These calculated values have been blurred a little, so none is exact

## ferroelectric orthorhombic HfO2, Y in place of one Hf atom paired with a H interstitial
approximate HSE06 results
neutral-state association energy: 5.87 eV